Estimates, from a fitted model

For each compound: ML-estimated hardness H [GPa]; ML-estimated total thermal conductivity [W/(cm K)]; ML-estimated highest phonon frequency [wavenumbers]
Y2.98Nd0.02Ga5O12 | 14.8, 0.08, 758
Pt0.93Ru0.07 | 0.95, 0.42, 195
Ti0.18Ta0.82C (Fm-3m, #225) | 28.4, 0.41, 691
Mg0.4Ti1.6N2 | 26.0, 0.27, 637
Rh4Mn | 2.35, 0.48, 234
Ta0.56Nb0.44N | 23.7, 0.60, 632
CuNdEuSe3 | 1.98, 0.013, 190
Cu7In6Ba (Pnnm, #58) | 4.45, 0.34, 224
Mn12O5 | 6.8, 0.079, 467
AuBe12 | 11.9, 0.65, 801
Y1.7Ni17.85Ta3.15Si6 | 9.9, 0.073, 405
InMn2 | 3.71, 0.13, 239
V5B2Pb | 10.8, 0.20, 659
YPdNb3 | 4.22, 0.21, 242
Nb0.6Mo0.4B2 | 23.2, 0.69, 833
Ag5Al3F14 | 2.44, 0.014, 642